# Approximate values from a learned model for materials that may not exist (not calculations)

compound, space group, case, method, result
BaMgV2O7, Immm, at 300 K, ML-DFT-r2SCAN, lattice thermal conductivity κ_pure of isotopically pure material 2.30 W/m-K
Cd2ZnTeS2, Cmc21, -, ML-DFT-r2SCAN, "directionally averaged lattice thermal conductivity κl at room temperature for a monoisotopic composition (Peierls–Boltzmann equation, r2SCAN) 5.2 W/m-K"